Predictions of a model fitted to DFT for materials that may not exist (not first-principles results)

1. PtSi(100) contact to PtO2(110): ML-r2SCAN+rVV10 with HSE06 band edges (remark: this method failed a lab check) electron barrier 0.91 eV
2. R-3m Bi(01-12) on P43212 ZnP2(001): ML-r2SCAN+rVV10 with HSE06 band edges (remark: this method failed a lab check) electron barrier 1.09 eV
3. I4/mcm Mo5Si3(101) on Cmcm BaPdS2(010): ML-r2SCAN+rVV10 with HSE06 band edges (remark: this method failed a lab check) electron barrier 0.00 eV
4. Dy(10-10) contact to Cs2ZrCl6(111): ML-r2SCAN+rVV10 with HSE06 band edges (remark: this method failed a lab check; 4f levels left out) electron barrier 0.31 eV
5. NiSi(001) contact to AgInSe2(101): ML-r2SCAN+rVV10 with HSE06 band edges (remark: this method failed a lab check) electron barrier -0.11 eV
6. TiN(100) contact to orthorhombic BiVO4(010): ML-r2SCAN+rVV10 with HSE06 band edges (remark: this method failed a lab check) electron barrier 0.26 eV
7. Pt(111) contact to BaAl2O4(0001): ML-r2SCAN+rVV10 with HSE06 band edges (remark: this method failed a lab check) electron barrier 2.81 eV
8. P63/mmc Ti2AlN(0001) on Pnma YScO3(100): ML-r2SCAN+rVV10 with HSE06 band edges (remark: this method failed a lab check) electron barrier 1.52 eV